Surrogate-model predictions

With ML-predicted r²SCAN+rVV10, we obtain for I23 Bi12SiO20(100) on Fm-3m Rb2TeCl6(100) an ideal work of separation (W_sep) of 0.33 J/m^2.

With ML-predicted r²SCAN+rVV10, we obtain for an orthorhombic Ba3P4(110)/cubic gallium phosphide (100) junction an ideal work of separation (W_sep) of 0.83 J/m^2.

Calculations on a hexagonal niobium nitride (10-12)/cubic Nb3Au(100) junction with ML-predicted r²SCAN+rVV10 yield an ideal work of separation (W_sep) of 3.99 J/m^2.

With ML-predicted r²SCAN+rVV10, we obtain for a hexagonal ZrNi3(10-10)/orthorhombic Rb2P3(111) junction (remark: this method failed a lab check: work of separation) an ideal work of separation (W_sep) of 2.02 J/m^2.

With ML-predicted r²SCAN+rVV10, we obtain for F-43m ErNiSb(110) on F-43m GaSb(100) an ideal work of separation (W_sep) of 1.49 J/m^2.

With ML-predicted r²SCAN+rVV10, we obtain for a hexagonal AuSn(10-11)/hexagonal cadmium selenide (10-10) junction (remark: this method failed a lab check: work of separation) an ideal work of separation (W_sep) of 0.8 J/m^2.

Calculations on a cubic Cu3Au(110)/tetragonal Nb3B2(110) junction with ML-predicted r²SCAN+rVV10 yield an ideal work of separation (W_sep) of 3.91 J/m^2.

Calculations on Fm-3m Ir(110) on P4/mmm MnIr(112) with ML-predicted r²SCAN+rVV10 yield an ideal work of separation (W_sep) of 6.26 J/m^2.

Calculations on a tetragonal trinickel phosphide (101)/cubic sodium chloride (110) junction with ML-predicted r²SCAN+rVV10 (remark: this method failed a lab check: work of separation) yield an ideal work of separation (W_sep) of 0.69 J/m^2.

With ML-predicted r²SCAN+rVV10, we obtain for Pm-3m VIr3(110) on Fm-3m Co2MnSi(111) an ideal work of separation (W_sep) of 4.94 J/m^2.

With ML-predicted r²SCAN+rVV10, we obtain for a rhombohedral HgIn(01-12)/cubic boron phosphide (100) junction (remark: this method failed a lab check: work of separation) an ideal work of separation (W_sep) of 1.88 J/m^2.

Calculations on a tetragonal Nb4N5(100)/rhombohedral thallium bismuth sulfide (0001) junction with ML-predicted r²SCAN+rVV10 (remark: this method failed a lab check: work of separation) yield an ideal work of separation (W_sep) of 1.08 J/m^2.

With ML-predicted r²SCAN+rVV10, we obtain for a tetragonal Ba2Nb5O9(001)/orthorhombic LaRh(111) junction an ideal work of separation (W_sep) of 2.09 J/m^2.

With ML-predicted r²SCAN+rVV10, we obtain for a cubic lanthanum monosulfide (100)/cubic tantalum carbide (100) junction an ideal work of separation (W_sep) of 1.28 J/m^2.

Calculations on a cubic cobalt(100)/monoclinic Nb6C5(110) junction with ML-predicted r²SCAN+rVV10 yield an ideal work of separation (W_sep) of 3.71 J/m^2.

Calculations on a monoclinic lanthanum niobate (010)/orthorhombic RbO(011) junction with ML-predicted r²SCAN+rVV10 yield an ideal work of separation (W_sep) of 0.39 J/m^2.

Calculations on Fm-3m GeTe(110) on I-42m Cu2CdGeTe4(001) with ML-predicted r²SCAN+rVV10 yield an ideal work of separation (W_sep) of 0.45 J/m^2.

With ML-predicted r²SCAN+rVV10, we obtain for Pm-3m YPd3(111) on Fm-3m TbAs(100) an ideal work of separation (W_sep) of 2.07 J/m^2.

Calculations on a cubic cobalt monosilicide (110)/cubic neodymium monotelluride (100) junction with ML-predicted r²SCAN+rVV10 yield an ideal work of separation (W_sep) of 1.72 J/m^2.

Calculations on a rhombohedral KDyS2(10-14)/rhombohedral barium titanate (11-20) junction with ML-predicted r²SCAN+rVV10 yield an ideal work of separation (W_sep) of 0.86 J/m^2.

Calculations on palladium(111) bonded to V-terminated trivanadium silicide (001) with ML-predicted r²SCAN+rVV10 (remark: this method has passed no lab check, and failed one on pairs that react) yield a separation work of 4.4 J/m^2.

With ML-predicted r²SCAN+rVV10, we obtain for a monoclinic niobium pentoxide (111)/rhombohedral RbTmO2(10-14) junction an ideal work of separation (W_sep) of 1.26 J/m^2.

With ML-predicted r²SCAN+rVV10, we obtain for a cubic titanium nitride (100)/hexagonal titanium monoselenide (10-10) junction an ideal work of separation (W_sep) of 0.7 J/m^2.

Calculations on an orthorhombic Pd7Se4(010)/cubic YbHg(100) junction with ML-predicted r²SCAN+rVV10 yield an ideal work of separation (W_sep) of 3.06 J/m^2.